{"formula": "a-Ti₀.₇Si₀.₃O₁.₂₂N₀.₅₂ on top of single-layer MoS₂", "xc": "ML-r2SCAN with hybrid band edges", "remark": "a learned potential made the glass; this method failed a lab check", "conduction-edge offset (barrier for electrons) [eV]": 0.6}
{"formula": "MgSc₂Se₄", "sg": "Fd3̄m", "case": "Zr incorporated on the Sc sublattice", "xc": "ML-DD-RSH-CAM", "remark": "further charges may be stable", "ε(+1/0) − E_v [eV]": 2.1}
{"formula": "MnAlSi", "sg": "Pnma", "case": "Al vacancy", "xc": "ML-r2SCAN with HSE06 band edges", "remark": "further charges may be stable", "ε(0/-1) − E_v [eV]": 0.3}
{"formula": "C2/m CuAl(10-1) on Pm-3m K3OI(110)", "xc": "ML-r2SCAN+rVV10 with HSE06 band edges", "remark": "this method failed a lab check", "E_c − E_F at the interface [eV]": 1.2}
{"formula": "Ca₂Pd₆ZnSb", "sg": "R3̄m", "xc": "ML-r2SCAN meta-GGA", "estimated bandgap [eV]": 0.0}
{"formula": "Ba₄Pt₆O₁₉", "sg": "I23", "xc": "ML-DFT (PBEsol)", "heat of formation [eV atom⁻¹]": -1.3}
{"formula": "Hf₂B₂As", "sg": "R3̄m", "xc": "ML-vdW-DF3-opt2", "estimated bandgap [eV]": 0.0}
{"formula": "a-Sn₀.₀₄C₀.₉₆ (ρ = 3.021 g/cm³)", "xc": "ML-r2SCAN+rVV10", "remark": "a learned potential made the glass", "elastic modulus [GPa]": 593}
{"formula": "Bi₃GaSe₆", "sg": "Cmc2₁", "xc": "ML-HSE06 hybrid DFT", "high-frequency relative permittivity": 13}
{"formula": "Cd3AgHg4F20", "sg": "P-1", "xc": "ML-HSE06 hybrid DFT", "high-frequency relative permittivity": 3.1}
{"formula": "LaBiO4", "sg": "P2/c", "xc": "ML-r2SCAN meta-GGA", "static dielectric constant ε_0": 19}
{"formula": "ZnSiP₂", "sg": "I4̄2d", "case": "Fe incorporated on the Zn sublattice", "xc": "ML-DD-RSH-CAM", "remark": "further charges may be stable", "ε(0/-1) − E_v [eV]": 1.6}
{"formula": "BaIn₄Se₇", "sg": "Pmn2₁", "xc": "ML-r2SCAN+rVV10", "electron effective mass m* [m₀]": 0.25}
{"formula": "(011̄2)-oriented Sb₂C surface", "sg": "P3̄m1", "xc": "ML-r2SCAN+rVV10", "workfunction [eV]": 4.3}
{"formula": "W", "sg": "Im-3m", "case": "dilute La solute", "xc": "ML-r2SCAN meta-GGA", "E_sol relative to the pure solute element [eV]": 4.8}
{"formula": "PuPdRhGa", "sg": "F-43m", "case": "Pd and Rh on each other's sites, charge: 0", "xc": "ML-r2SCAN meta-GGA", "formation energy of a close antisite pair [eV]": 0.0}
{"formula": "La3In on β-Ga2O3(100)", "xc": "ML-r2SCAN meta-GGA", "interface energy [J/m^2]": -5.2}
{"formula": "Ca3Co3PdO8", "sg": "R-3m", "xc": "ML-r2SCAN+U", "remark": "without LO-TO splitting", "highest phonon wavenumber at q = 0 (without LO–TO splitting) [cm⁻¹]": 552}
{"formula": "Nb(110) on NiGe(111) (MnP structure)", "xc": "ML-r2SCAN+rVV10", "remark": "this method failed a lab check", "interface separation energy [J/m^2]": 3.7}
{"formula": "La(IO₃)₃·2H₂O", "sg": "P1̄", "xc": "ML-r2SCAN+rVV10", "hole mass [m₀]": 6}
{"formula": "Ca3Ni2Al7", "sg": "R-3m", "case": "neutral Ni vacancy, Ni-rich", "xc": "ML-r2SCAN meta-GGA", "formation energy E_f [eV]": 1.8}
{"formula": "KSr₃Hg₄Se₃F₇", "sg": "P4/nmm", "xc": "ML-r2SCAN meta-GGA", "shear modulus [GPa]": 21}
{"formula": "CsTlZrTe₃", "sg": "P2₁/c", "xc": "ML-r2SCAN meta-GGA", "shear modulus [GPa]": 7}
{"formula": "ZrRuRhAl", "sg": "F4̄3m", "xc": "ML-r2SCAN meta-GGA", "bulk modulus B_0 [GPa]": 205}